Learned estimates of DFT results for possibly hypothetical materials

Within ML-r2SCAN+rVV10 and r2SCAN, SrCaBeSb$_{2}$ in Cmc2$_{1}$ is found to have a size of hydrostatic d of 6.1 pC/N.
SrGaO(BO$_{3}$) in Ccc2 was studied in ML-r²SCAN, where its size of hydrostatic d equals 1.0 pC/N.
Within ML-r2SCAN and HSE06, Gd$_{2}$MoO$_{6}$ in I$\bar{4}$2m is found to have a size of hydrostatic d of 0.0 pC/N.
Pb$_{2}$MnSn$_{2}$O$_{7}$ in P$\bar{4}$2$_{1}$m was studied in ML-r2SCAN+U and HSE06, where its size of hydrostatic d equals 0.2 pC/N.
Within ML-r2SCAN+rVV10 and r2SCAN, ordered Hg$_{0.75}$Zn$_{0.25}$Te in I$\bar{4}$2m is found to have a size of hydrostatic d of 0.1 pC/N.
Within ML-r²SCAN, Cd3BeSe4 in P-43m is found to have a size of hydrostatic d of 0.0 pC/N.
Zn$_{2}$RhO(PO$_{4}$)$_{2}$ in I4cm was studied in ML-r2SCAN+U and HSE06, where its size of hydrostatic d equals 2.3 pC/N.
Al$_{2}$SiS in I$\bar{4}$2d was studied in ML-r²SCAN, where its size of hydrostatic d equals 0.0 pC/N.
Within ML-r2SCAN+rVV10 and PBEsol+U, InGa$_{3}$Sn$_{2}$B$_{2}$S$_{11}$ in Cmc2$_{1}$ is found to have a size of hydrostatic d of 4.1 pC/N.
Within ML-r2SCAN+rVV10 and r2SCAN, AcCeTl$_{9}$In$_{3}$Se$_{11}$ in I$\bar{4}$2m is found to have a size of hydrostatic d of 0.9 pC/N.
Cr7SnGe4Ru4Se24 in P21 was studied in ML-r2SCAN+U and HSE06, where its size of hydrostatic d equals 0.6 pC/N.
Within ML-r2SCAN and HSE06, Li$_{2}$PtSnS$_{4}$ in Pc is found to have a size of hydrostatic d of 1.3 pC/N.
Within ML-r²SCAN, Ca$_{3}$Se$_{2}$S in Cc is found to have a size of hydrostatic d of 3.0 pC/N.
Within ML-r²SCAN, BaZnS$_{2}$ in I$\bar{4}$2d is found to have a size of hydrostatic d of 0.0 pC/N.
SrCaZnSb2 in Cmc21 was studied in ML-r2SCAN+rVV10 and r2SCAN, where its size of hydrostatic d equals 7.2 pC/N.
CaSnV$_{2}$O$_{8}$ in I$\bar{4}$m2 was studied in ML-r²SCAN, where its size of hydrostatic d equals 0.1 pC/N.
Within ML-r2SCAN+U and HSE06, ScInCrF6 in C2 is found to have a size of hydrostatic d of 6.0 pC/N.
BaAg$_{2}$SnS$_{4}$ in I222 was studied in ML-r²SCAN, where its size of hydrostatic d equals 0.0 pC/N.
Li8N2Se in I41md was studied in ML-r²SCAN, where its size of hydrostatic d equals 1.1 pC/N.
AgInAt$_{2}$ in I$\bar{4}$2m was studied in ML-r2SCAN+rVV10 and r2SCAN, where its size of hydrostatic d equals 0.1 pC/N.
Within ML-r²SCAN, LiAlAs$_{2}$ in Pca2$_{1}$ is found to have a size of hydrostatic d of 1.7 pC/N.
Within ML-r²SCAN, SrAg$_{2}$SnS$_{4}$ in C2 is found to have a size of hydrostatic d of 2.1 pC/N.
Within ML-r²SCAN, CaSi$_{2}$Sn$_{2}$N$_{4}$ in Pna2$_{1}$ is found to have a size of hydrostatic d of 6.2 pC/N.
Within ML-r²SCAN, Ca$_{5}$(BO$_{3}$)$_{3}$Br in Cm is found to have a size of hydrostatic d of 2.1 pC/N.
Ag$_{2}$IrSbS$_{4}$ in Pmn2$_{1}$ was studied in ML-r²SCAN, where its size of hydrostatic d equals 2.1 pC/N.
Within ML-r2SCAN+U and HSE06, Ti$_{2}$Hf$_{2}$O$_{7}$ in P1 is found to have a size of hydrostatic d of 2.7 pC/N.
Within ML-r2SCAN+rVV10 and r2SCAN, Ba$_{2}$LaCrS$_{5}$ in Cmc2$_{1}$ is found to have a size of hydrostatic d of 3.9 pC/N.
ordered AlSe$_{0.5}$S$_{0.5}$ in R3m was studied in ML-r²SCAN, where its size of hydrostatic d equals 1.8 pC/N.
Within ML-r²SCAN, In$_{4}$SnSe$_{8}$ in R3m is found to have a size of hydrostatic d of 1.0 pC/N.
Within ML-r²SCAN, ordered Cd$_{0.75}$Zn$_{0.25}$Se in P$\bar{4}$3m is found to have a size of hydrostatic d of 0.0 pC/N.
CsSr(NO$_{2}$)$_{3}$ in R3 was studied in ML-r²SCAN, where its size of hydrostatic d equals 0.4 pC/N.
PrSi$_{3}$N$_{5}$ in P2$_{1}$2$_{1}$2$_{1}$ was studied in ML-r²SCAN, where its size of hydrostatic d equals 0.2 pC/N.